According to ML-r2SCAN+rVV10, glassy Sr8In6Te13Se73 (remark: a learned potential made the glass) has a formation energy E_f of -0.2 eV per atom.
According to ML-r2SCAN+rVV10, amorphous Nb52Hf48 oxynitride with 50% N (remark: a learned potential made the glass) has a formation energy E_f of -2.3 eV per atom.
According to ML-r2SCAN+rVV10, glassy Zr0.63La0.37O1.483N0.222 (remark: a learned potential made the glass) has a formation energy E_f of -3.4 eV per atom.
At the ML-r2SCAN+rVV10 level, glassy 40TiO2·34ZrO2·26GeO2 (remark: a learned potential made the glass) shows a formation energy E_f of -3.0 eV per atom.
At the ML-r2SCAN+rVV10 level, glassy 61.1ZnO·25Ga2O3·7.6Al2O3·6.2Bi2O3 (remark: a learned potential made the glass) shows a formation energy E_f of -1.9 eV per atom.
At the ML-r2SCAN+rVV10 level, glassy 89SrO·7HfO2·4GeO2 (remark: a learned potential made the glass) shows a formation energy E_f of -3.0 eV per atom.
At the ML-r2SCAN+rVV10 level, glassy Sn25Ge23Te52 (remark: a learned potential made the glass) shows a formation energy E_f of 0.0 eV per atom.
At the ML-r2SCAN+rVV10 level, amorphous B87H4C5N4 at 2.340 g/cm³ (remark: a learned potential made the glass) shows a formation energy E_f of 0.2 eV per atom.
According to ML-r²SCAN, a-Zr63Co21Ta16 (remark: a learned potential made the glass) has a formation energy E_f of 0.0 eV per atom.
At the ML-r2SCAN+rVV10 level, glassy 94.2TiO2·5.8Al2O3 (remark: a learned potential made the glass) shows a formation energy E_f of -3.3 eV per atom.
At the ML-r²SCAN level, amorphous Fe57Co12P21B10 (remark: a learned potential made the glass) shows a formation energy E_f of -0.1 eV per atom.
At the ML-r²SCAN level, a-Ti64Y36 (remark: a learned potential made the glass) shows a formation energy E_f of 0.2 eV per atom.
At the ML-r2SCAN+rVV10 level, amorphous Si75Zr12Al8Sn5 oxynitride with 20% N (remark: a learned potential made the glass) shows a formation energy E_f of -2.6 eV per atom.
According to ML-r2SCAN+rVV10, glassy 80HfO2·8.1La2O3·11.9SrO (remark: a learned potential made the glass) has a formation energy E_f of -3.7 eV per atom.
According to ML-r2SCAN+rVV10, amorphous As6Se39S55 (remark: a learned potential made the glass) has a formation energy E_f of 0.1 eV per atom.
According to ML-r2SCAN+rVV10, amorphous Si27Se61Te12 (remark: a learned potential made the glass) has a formation energy E_f of -0.3 eV per atom.
According to ML-r2SCAN+rVV10, amorphous Zr56W44 oxide (remark: a learned potential made the glass) has a formation energy E_f of -2.9 eV per atom.
At the ML-r2SCAN+rVV10 level, glassy 43Nb2O5·29Al2O3·28La2O3 (remark: a learned potential made the glass) shows a formation energy E_f of -3.2 eV per atom.
At the ML-r2SCAN+rVV10 level, glassy C11N23Te28H38 (1.831 g/cm3) (remark: a learned potential made the glass) shows a formation energy E_f of -0.2 eV per atom.
According to ML-r2SCAN+rVV10, glassy Sb17B16P14Te53 (remark: a learned potential made the glass) has a formation energy E_f of 0.0 eV per atom.
At the ML-r2SCAN+rVV10 level, a-Co33Na31C36 (3.254 g/cm3) (remark: a learned potential made the glass) shows a formation energy E_f of 0.3 eV per atom.
According to ML-r2SCAN+rVV10, amorphous Si59Sr30Al11 oxide (remark: a learned potential made the glass) has a formation energy E_f of -3.2 eV per atom.
According to ML-r2SCAN+rVV10, glassy B0.6Zr0.21La0.19O0.642N0.642 (remark: a learned potential made the glass) has a formation energy E_f of -2.1 eV per atom.
At the ML-r2SCAN+rVV10 level, glassy 69.5Al2O3·20.3GeO2·10.2SiO2 (remark: a learned potential made the glass) shows a formation energy E_f of -3.0 eV per atom.
According to ML-r2SCAN+rVV10, amorphous Sb21Ge6Te73 (remark: a learned potential made the glass) has a formation energy E_f of 0.0 eV per atom.
According to ML-r2SCAN+rVV10, glassy 66.7SiO2·28B2O3·5.3Li2O (remark: a learned potential made the glass) has a formation energy E_f of -2.8 eV per atom.
According to ML-r2SCAN+rVV10, amorphous La47Hf31B22 oxide (remark: a learned potential made the glass) has a formation energy E_f of -3.6 eV per atom.
At the ML-r2SCAN+rVV10 level, glassy 44.3Ga2O3·47.3BaO·8.4In2O3 (remark: a learned potential made the glass) shows a formation energy E_f of -2.3 eV per atom.
At the ML-r2SCAN+rVV10 level, glassy 46In2O3·54SnO2 (remark: a learned potential made the glass) shows a formation energy E_f of -1.8 eV per atom.
At the ML-r2SCAN+rVV10 level, glassy C15Se85 (2.219 g/cm3) (remark: a learned potential made the glass) shows a formation energy E_f of 0.2 eV per atom.
At the ML-r²SCAN level, a-Zr69Co31 (remark: a learned potential made the glass) shows a formation energy E_f of 0.0 eV per atom.
At the ML-r2SCAN+rVV10 level, amorphous Si62H38 at 1.720 g/cm³ (remark: a learned potential made the glass) shows a formation energy E_f of 0.2 eV per atom.